# Properties predicted by machine learning for real and hypothetical materials

ML-r²SCAN run on Zn4InSi (P4/mcc) finished: estimated E_g = 0.00 eV